Output of a DFT surrogate (not calculations)

BaCuP2 (space group Cmcm) by ML-DFT (r2SCAN) => unscreened plasma energy of free electrons 4.87 eV
RaW2O6 (space group C2/m) by ML-r2SCAN+U => vibrational free energy (100 K) 60.6 meV/atom
Ge0.875Sn0.125/Si0.9375Ge0.0625 on Si0.5Ge0.5(001) by ML-HSE06 with spin–orbit coupling => estimated first layer's gap 0.288 eV
InZrI5 (space group C2/c) by ML-r2SCAN+rVV10 => electron mass (along c) 0.90 m_e
LaAl2In2 (space group P4/nmm) by ML-DFT (r2SCAN) => reflectance (650 nm) 61.9 %
Ba8AlSn2 (space group P4/m) by ML-DFT (r2SCAN) => cohesive energy with spin-orbit coupling 2.76 eV/atom
Si4H4CuN3O3 (space group Pnma) by ML-r2SCAN+rVV10 shifted to the HSE06 gap => refractive index at long wavelengths 1.68
Ba4Pd2F (space group Pc) by ML-DFT (r2SCAN) => mean interband ε2 from 800 to 2500 nm 20.5
Cs2WBr6 (space group C2/m) by ML-r2SCAN+U+rVV10 => mean phonon frequency 95 cm-1
Ba3Si2As4 (space group C2/c), Te on As's site by ML-hybrid DFT (HSE06) (remark: further charges may be stable) => transition level below conduction band (+1/0) 0.00 eV
ZnZrF6 (space group P-1), 300 K by ML-DFT (r2SCAN) => lattice thermal diffusivity 0.82 mm²/s
Sr2GaSnO6 (space group P21/c) by ML-DFT (r2SCAN) => Debye temperature of the mean phonon frequency 536 K